Surrogate-model predictions

HfN (100) (Fm-3m) deposited on ZnSe2 (100) (Pa-3); ML-estimated r2SCAN+rVV10 (remark: this method failed a lab check: work of separation); separation work 2.27 J m-2
Ag(111) on CaO(001) (rock salt structure); ML-estimated r2SCAN+rVV10 (remark: this method failed a lab check: a work of adhesion's change between two substrates); ideal work of separation (W_sep) 0.73 J m-2
Im-3m Mo(110) on I-42d CuInSe2(110); ML-estimated r2SCAN+rVV10 (remark: this method failed a lab check: work of separation); separation work 2.44 J m-2
Ag2F (10-10) (P-3m1) deposited on Co2B (110) (I4/mcm); ML-estimated r2SCAN+rVV10; separation work 2.41 J m-2
CaZnF4 (112) (I41/a) deposited on CuAlS2 (101) (I-42d); ML-estimated r2SCAN+rVV10; separation work 1.02 J m-2
Nb3Au (100) (Pm-3n) deposited on In (101) (I4/mmm); ML-estimated r2SCAN+rVV10; separation work 2.75 J m-2
Ta4N5 (001) (I4/m) deposited on K2Te (111) (Fm-3m); ML-estimated r2SCAN+rVV10 (remark: this method failed a lab check: work of separation); separation work 0.62 J m-2
PtCoO2 (0001) (R-3m) deposited on IrGe4 (0001) (P3121); ML-estimated r2SCAN+rVV10; separation work 4.61 J m-2
ZrH2 (112) (I4/mmm) deposited on CoPt (100) (P4/mmm); ML-estimated r2SCAN+rVV10; separation work 3.32 J m-2
Ti (10-10) (P63/mmc) deposited on Ru2Si (001) (Pnma); ML-estimated r2SCAN+rVV10; separation work 5.4 J m-2
Pnma LaYO3(100) on Pm-3m CsPbF3(110); ML-estimated r2SCAN+rVV10; separation work 0.87 J m-2
MgB2 (10-10) (P6/mmm) deposited on Ni3N (0001) (P6322); ML-estimated r2SCAN+rVV10; separation work 4.74 J m-2
Rh2S3 (001) (Pbcn) deposited on CuInSe2 (110) (I-42d); ML-estimated r2SCAN+rVV10; separation work 0.93 J m-2
MnAl (001) (P4/mmm) deposited on GeS (100) (Pnma); ML-estimated r2SCAN+rVV10 (remark: this method failed a lab check: work of separation); separation work 2 J m-2
Ru2Si (100) (Pnma) deposited on CdSe (10-10) (P63mc); ML-estimated r2SCAN+rVV10 (remark: this method failed a lab check: work of separation); separation work 2.09 J m-2
Al (111) (Fm-3m) deposited on CuBSe2 (110) (I-42d); ML-estimated r2SCAN+rVV10 (remark: this method failed a lab check: work of separation); separation work 0.69 J m-2
Nb (111) (Im-3m) deposited on CdSiAs2 (110) (I-42d); ML-estimated r2SCAN+rVV10 (remark: this method failed a lab check: work of separation); separation work 3.15 J m-2
Ta2N (10-10) (P-31m) deposited on Mo2C (010) (Pbcn); ML-estimated r2SCAN+rVV10; separation work 7.01 J m-2
Ta(110) on PbF2(111) (fluorite structure); ML-estimated r2SCAN+rVV10 (remark: this method failed a lab check: a work of adhesion's change between two substrates); ideal work of separation (W_sep) 1.79 J m-2
Cu3Al (100) (Pmmn) deposited on LaZn5 (11-21) (P6/mmm); ML-estimated r2SCAN+rVV10; separation work 2.74 J m-2
Pm-3m LaZn(110) on Pnma BaCeO3(001); ML-estimated r2SCAN+rVV10 (remark: this method failed a lab check: work of separation); separation work 1.74 J m-2
Pd (100) (Fm-3m) deposited on MoO2 (100) (P42/mnm); ML-estimated r2SCAN+rVV10; separation work 1.58 J m-2
ZrSi2 (010) (Cmcm) deposited on RbHoS2 (10-14) (R-3m); ML-estimated r2SCAN+rVV10 (remark: this method failed a lab check: work of separation); separation work 1.22 J m-2
Mg (0001) (P63/mmc) deposited on ThTe (111) (Pm-3m); ML-estimated r2SCAN+rVV10; separation work 1.47 J m-2